Surrogate-model predictions

According to ML-HSE, the germanium–calcium complex (Ge_Ga–Ca_Ga) in wurtzite gallium(III) nitride (#186) (remark: shallow levels aren't counted) has a donor level (+/0) above Ev of 0.18 eV.